Estimates for ideal, clean interfaces

| crystal | functional | remark | work of separation W_sep [J/m²] |
|---|---|---|---|
| orthorhombic Ga(100)/hexagonal Hf₅Si₃(0001) | ML-estimated r²SCAN+rVV10 | - | 3.5 |
| hexagonal Ti(101̄0)/orthorhombic BaI₂(001) | ML-estimated r²SCAN+rVV10 | this method failed a lab check: work of separation | 0.93 |
| Fm-3m Cu(110) on R-3 BaSnF6(10-10) | ML-estimated r²SCAN+rVV10 | this method failed a lab check: work of separation | 0.42 |
| CuPd(110) coating on TiO₂(100) (rutile type) | ML-estimated r²SCAN+rVV10 | this method failed a lab check: a work of adhesion's change between two substrates | 0.77 |